Estimated by a model fitted to DFT

monoclinic HfZrO4 (#7), W substituting for Zr paired with the N interstitial, an ordered alloy
functional: surrogate HSE06 hybrid DFT
remark: shallow levels aren't counted
transition level above valence band (+1/0): 3.46 eV

HfO2 (Pca21), Lu on Hf's site next to Mg on Hf's site
functional: surrogate HSE06 hybrid DFT
remark: shallow levels aren't counted
transition level above valence band (-1/-3): 1.57 eV

wurtzite ZnO, O monovacancy paired with the Ni interstitial
functional: ML-HSE06 hybrid DFT
remark: shallow levels aren't counted
transition level above valence band (+2/+1): 1.24 eV

rutile GeO2, As substituting for O paired with In substituting for Ge
functional: ML-predicted HSE06 hybrid DFT
remark: shallow levels aren't counted
transition level above valence band (+2/0): 1.75 eV

diamond (C), substitutional Cl dopant paired with the Ni interstitial
functional: estimated HSE06 hybrid DFT
remark: shallow levels aren't counted
transition level above valence band (0/-1): 4.03 eV

InGaZnO4 (P2/m), Si on In's site next to interstitial O, an ordered alloy
functional: surrogate HSE06 hybrid DFT
remark: shallow levels aren't counted
transition level above valence band (+1/-1): 2.4 eV

sapphire (Al2O3), W substituting for Al paired with the Ni interstitial
functional: ML-predicted HSE06 hybrid DFT
remark: shallow levels aren't counted
transition level above valence band (+2/+1): 3.58 eV

tetragonal SrTiO3, Al substituting for Ti paired with Ta substituting for Sr
functional: ML-predicted HSE06 hybrid DFT
remark: shallow levels aren't counted
transition level above valence band (+2/+1): 2.87 eV